ML-r2SCANh gives BiSbO₄ (space group C2/c) an ε_inf of 4.66.

ML-HSE06 hybrid DFT predicts that TiSrSnS₄ (space group P2₁/m) has an ε_inf of 6.18.

ML-r2SCAN meta-GGA predicts that Ag₂FrBr₃ (space group Cmcm) has an electronic contribution to the dielectric constant from r2SCAN of 3.56.

ML-HSE06 hybrid DFT predicts that Rb2TiCl6 (space group R-3) has an ε_inf of 3.15.